Neural-network predictions for possibly hypothetical materials

When ordered Sn₃AsSe₁.₅S₀.₅ (space group C2/m, monoclinic) is calculated with ML-r2SCAN+rVV10, the absorption of a small sphere in water (700 to 1350 nm) is 3.27 μm²/μm³.